At the ML-RPBE level, the (011) surface plane of Ca6Pd2N (space group #14) shows an adsorption energy of H by RPBE of -0.6 eV.

At the ML-BEEF-vdW, on RPBE's structures level, the (121) surface of Pt4Al (space group I4/m) shows an adsorption energy of CO by BEEF-vdW of -1.7 eV.

According to an ML model of the study of adsorption in HSE06 (starting from r2SCAN's structures), the (010) surface plane of KSc6TlO10 (space group #6) has an adsorption energy of CO by HSE06 of -0.5 eV.

At the ML model of the study of adsorption in HSE06+D4 (starting from r2SCAN+rVV10's structures) level, the (110) surface of V8Ni (space group I4/mmm) shows an adsorption energy of S by HSE06+D4 of -3.7 eV.

According to an ML model of the study of adsorption in HSE06+D4 (starting from r2SCAN's structures), the (111) surface of Cs2Ag2ZrSe4 (space group P42/mcm) has an adsorption energy of OH by HSE06+D4 of 0.6 eV.

At the ML-RPBE level, the (010) surface plane of HfTi5C5 (space group #12) shows an adsorption energy of CO by RPBE of -3.0 eV.

According to ML-RPBE, the (012) surface plane of Y3Au4Ga7 (space group #71) has an adsorption energy of O by RPBE of -1.2 eV.

At the ML-RPBE level, the (130) surface of Y2Rh3Ga9 (space group Cmcm) shows an adsorption energy of O by RPBE of -1.0 eV.